All results below come from a machine-learned surrogate that estimates what the named method would give; none is a calculation or measurement. Some random noise has been added.

The surrogate r2SCAN number for the bulk-to-interface transfer energy (dopant energy at the best interface site minus that in the semiconductor) of a substitutional Bi atom at the Si(110) face beneath a layer of Ca (remark: an idealized interface) is -2.10 eV.
Going by surrogate r2SCAN, the interfacial dopant segregation energy for the Pt3In/Si(001) interface with substitutional Sb on the Si site (remark: an idealized interface) should be about -0.8 eV.
This section concerns one S atom in an interstitial position at the junction of VN and Si(001) (remark: an idealized interface), whose dopant segregation energy in surrogate r2SCAN is about -1.7 eV.
The surrogate r2SCAN value of the best-site segregation energy (interface minus semiconductor interior) for the amorphous Ta0.8Zr0.2O2.4/SiGe3(001) heterointerface hosting an extra Mo atom between lattice sites (remark: an idealized interface; a learned potential made the glass) is -0.8 eV.
